About these data: all values are estimated by a machine-learned model of the named method and are neither calculated nor measured. Some random noise has been added.

Method: ML-estimated r²SCAN; property: relaxed work of separation (cost per unit area of detaching the film, with the impurity on the more favourable face); structure: the Bi(0001)/bixbyite-type In2O3(110) boundary decorated with 1.0e15 atoms/cm² of sulfur (remark: not checked against measurements); value: 0.3 J m⁻².
The ML-estimated r²SCAN+rVV10 result for the relaxed work of separation (cost per unit area of detaching the film, with the impurity on the more favourable face) of the Sn(100)/Ta2O5(100) interface with boron at an areal density of 13.1 nm^-2 (remark: this method failed a lab check: a work of adhesion's change between two substrates) is about 0.9 J m⁻².
System: the Ru(0001)/B-terminated NbB2(0001) interface with hydrogen at a dose of 3.4e14 cm^-2 (remark: this method has passed no lab check, and failed one on pairs that react); functional: ML-estimated r²SCAN+rVV10; relaxed interfacial work of separation: 4.39 J m⁻².
For the Ta(110)/N-terminated Ta2N(-12-11) interface after the addition of 9.8 atoms/nm² of oxygen (remark: not checked against measurements), the interfacial work of separation at the ML-estimated r²SCAN level of theory is about 2.0 J m⁻².
With exchange and correlation described by ML-estimated r²SCAN+rVV10, the work of separation (relaxed separated slabs minus the joined interface, per unit area, with the impurity on its preferred side) for the Pt(111)/Pt-terminated PtCoO2(0001) stack with nitrogen impurities at 6.3e14 cm⁻² between the layers (remark: this method has passed no lab check, and failed one on pairs that react) is about 3.0 J m⁻².
ML-estimated r²SCAN | Fe(110) on NiGe(210) with a sheet density of 3.0e14 hydrogen atoms per cm² between them (remark: not checked against measurements) | relaxed work of separation | about 3.21 J m⁻²
For reference, the ML-estimated r²SCAN separation energy per unit area (after relaxation, impurity kept on the side that minimizes the energy) for the W(110)/HfN(110) interface with an amount of carbon equivalent to 0.17 ML (remark: not checked against measurements) is 3.6 J m⁻².
Using ML-estimated r²SCAN, we find that the separation energy per unit area (after relaxation, impurity kept on the side that minimizes the energy) for an interface holding nitrogen at a dose of 7.0e14 cm^-2 between Cu3Au(111) and Al-terminated Ti2AlN(0001) (remark: not checked against measurements) is 1.5 J m⁻².
As for Al(111) in contact with ZrSi(210) across an interface containing an amount of sulfur equivalent to 0.44 ML (remark: not checked against measurements), the relaxed film-substrate work of separation with ML-estimated r²SCAN comes out at 0.6 J m⁻².
In ML-estimated r²SCAN+rVV10, the work of separation (relaxed, with the impurity staying on whichever surface gives the lower energy) associated with Al3Sc(111) deposited over a sheet density of 3.7e14 magnesium atoms per cm² on WSi-terminated W5Si3(110) (remark: this method has passed no lab check, and failed one on pairs that react) is 2.2 J m⁻².
With ML-estimated r²SCAN, the relaxed work of adhesion for a layer of Ir(111) on a substrate of ZnO(10-10) with carbon at a dose of 3.0e14 cm^-2 sandwiched between them (remark: not checked against measurements) is about 1.7 J m⁻².
For Nb(110) on MgO(001) with 0.44 ML of hydrogen trapped beneath the film (remark: not checked against measurements), the relaxed adhesion energy (work per area to split the interface, minimized over which surface keeps the impurity) at the ML-estimated r²SCAN level of theory is 0.21 J m⁻².
As for Pd(111) on WC-terminated W2C(110) with boron at an areal density of 3.3 nm^-2 trapped beneath the film (remark: not checked against measurements), the relaxed work of separation with ML-estimated r²SCAN comes out at 3.1 J m⁻².
ML-estimated r²SCAN puts the work of separation after relaxation for Ag(001)/Ti-terminated Ti2SC(0001) with 10.7 atoms of nitrogen per square nanometre between film and substrate (remark: not checked against measurements) at 1.2 J m⁻².
Turning to Ta(110) on polar orthorhombic hafnia-type HfO2(110) with 4.1 atoms of carbon per square nanometre trapped beneath the film (remark: this method failed a lab check: a work of adhesion's change between two substrates), the ML-estimated r²SCAN+rVV10 relaxed interfacial work of separation amounts to 1.9 J m⁻².
